These calculated values have been blurred a little, so none is exact.

The approximate HSE data give the migration barrier (in all three dimensions) for diffusion of interstitial Cr in BAs (#216, zinc-blende, charge state 0) (remark: At the highest saddle the closed shell isn't the lowest electronic state; If the spin changes on the way, to 4 unpaired electrons, the barrier in r2SCAN could be as low as 1.86 eV; If the spin changes on the way, to 4 unpaired electrons, the barrier in HSE06 could be as low as 1.51 eV; If the spin changes on the way, to 2 unpaired electrons, the barrier in r2SCAN in the smaller cell could be as low as 2.58 eV) as about 3.29 eV.
Turning to a SiGe (65.625% Ge)/SiGe (81.25% Ge) heterostructure grown on Si0.25Ge0.75(001), the approximate HSE06 with spin–orbit coupling electron barrier from the first layer into the second amounts to about 0.12 eV.
Based on approximate HSE, the binding energy (positive if they attract) (between neutral defects) for Fe on Ga's site next to P on N's site in wurtzite GaN (P63mc) is estimated at 0.24 eV.
Based on approximate r²SCAN, the segregation energy (from the interior of GaN) for F as an interstitial at the interface of In0.25Ga0.75N on GaN(0001) (0.95×10¹⁴ per cm²) is estimated at about -0.55 eV.
Within the approximate r2SCAN+rVV10 approximation, the work of separation for cubic FeNi3(111)/hexagonal Ti2AlN(0001) takes the value about 5.22 J/m².
For the binding energy (positive if they attract) (between neutral defects) of Al at the Ga position next to Li in an interstitial position in wurtzite GaN, approximate HSE yields about 0.0 eV.
Density functional theory with approximate HSE puts the binding energy (positive if they attract) (Fermi level at mid-gap) for C at the O position next to F at the O position in bixbyite In2O3 (#206) (remark: the host may rearrange around C_O–F_O(+5); C_O–F_O(+5) may not be converged; C_O(+6) may not be converged) at about -1.09 eV.
Entry for Al at the Sn position next to Zn at the Sn position in tetragonal rutile SnO2 (remark: the host may rearrange around Al_Sn–Zn_Sn(-1)): approximate HSE binding energy (positive if they attract) (Fermi level at mid-gap) = 0.31 eV.
With the approximate r²SCAN functional, the unrelaxed work of separation for a Zr3Hf gate electrode on amorphous SiO2 (remark: a learned potential made the glass) works out to about 3.48 J/m².
